(100) CoSiTe surface (Pbca), from the bulk band edges | ML-HSE06 | ionization energy 5.3 eV
(0001) BaGeTeO6 surface (P-6c2), from the bulk band edges | ML-HSE06 | ionization energy 5.0 eV
(11-3) Sr3Se2Te surface (P2/m), from the bulk band edges | ML-HSE06 | ionization energy 4.9 eV
ZrSO4 (C2/c), (11-1) surface, from the bulk band edges | ML-HSE06 | ionization energy 7.5 eV